Neural-network predictions.

Compound  Symmetry  Method  Root-mean-square Fermi velocity [×10⁵ m/s]
Rh4Ni3Ir  Pmm2  ML-DFT (r2SCAN)  2.94
Ba6In2N  Fm-3m  ML-DFT (r2SCAN)  3.10
Hf2MnIn  P4/mmm  ML-DFT (r2SCAN)  4.58
Lu5Hf2Ti3Zn8Si12  Amm2  ML-DFT (r2SCAN)  3.70
AgSc6O12  R-3  ML-DFT (r2SCAN)  0.96
Co2Al5  P63/mmc  ML-DFT (r2SCAN)  4.25
FeCo7As8  Cm  ML-DFT (r2SCAN)  3.22
Ti6IrC4  Cmcm  ML-DFT (r2SCAN)  3.43